{"compound": "Nb18Al5Cu3Au2", "space_group": "R-3", "method": "ML-r2SCAN", "C12 [GPa]": 127}
{"compound": "Ba4In10Ga6Sn", "space_group": "Immm", "method": "ML-r2SCAN", "C12 [GPa]": 32}
{"compound": "Sr7DyInPd14Pt16", "space_group": "I4/mmm", "method": "ML-r2SCAN", "C12 [GPa]": 101}
{"compound": "Ba3B2TeO9", "space_group": "P63mc", "method": "ML-r2SCAN+U and HSE06", "C12 [GPa]": 55}
{"compound": "La4PdPtAu2", "space_group": "P2/m", "method": "ML-r2SCAN", "C12 [GPa]": 52}
{"compound": "Ni2InCeO6", "space_group": "R3", "method": "ML-r2SCAN+U and HSE06", "C12 [GPa]": 143}
{"compound": "SrAl2Zn2Ru3Pt3", "space_group": "Amm2", "method": "ML-r2SCAN", "C12 [GPa]": 107}
{"compound": "Si3Bi7", "space_group": "C2/m", "method": "ML-r2SCAN", "C12 [GPa]": 26}
{"compound": "Sr3YSe4", "space_group": "Cmmm", "method": "ML-r2SCAN+rVV10", "C12 [GPa]": 19}
{"compound": "Ga3Ag4P4O2", "space_group": "I4/mmm", "method": "ML-r2SCAN", "C12 [GPa]": 73}
{"compound": "Ir2S3", "space_group": "I-43m", "method": "ML-r2SCAN", "C12 [GPa]": 101}
{"compound": "LuTi(PO4)2", "space_group": "P-1", "method": "ML-r2SCAN+U", "C12 [GPa]": 60}
{"compound": "Zr2Co3Cu2", "space_group": "R3m", "method": "ML-r2SCAN", "C12 [GPa]": 115}
{"compound": "Mg3ZrRh4", "space_group": "Cmmm", "method": "ML-r2SCAN", "C12 [GPa]": 87}
{"compound": "ErCoAs", "space_group": "Pnma", "method": "ML-r2SCAN", "C12 [GPa]": 62}
{"compound": "ScGaTeO6", "space_group": "P4_2nm", "method": "ML-r2SCAN", "C12 [GPa]": 180}
{"compound": "Mg3Ni2IrPd12", "space_group": "P6/mmm", "method": "ML-r2SCAN", "C12 [GPa]": 128}
{"compound": "MgSrZr2O6", "space_group": "Cmmm", "method": "ML-r2SCAN", "C12 [GPa]": 83}
{"compound": "SrCo6Sn4", "space_group": "P-6m2", "method": "ML-r2SCAN", "C12 [GPa]": 64}
{"compound": "Ta6Co6Be", "space_group": "R-3m", "method": "ML-r2SCAN", "C12 [GPa]": 147}
{"compound": "Mn3Co4B6W4C", "space_group": "Pm", "method": "ML-r2SCAN", "C12 [GPa]": 183}
{"compound": "YbMnSi2O7", "space_group": "C2", "method": "ML-r2SCAN+U", "C12 [GPa]": 96}
{"compound": "CeMnFeB6", "space_group": "C2/m", "method": "ML-r2SCAN", "C12 [GPa]": 77}
{"compound": "Mo6Cr5Al", "space_group": "Immm", "method": "ML-r2SCAN", "C12 [GPa]": 126}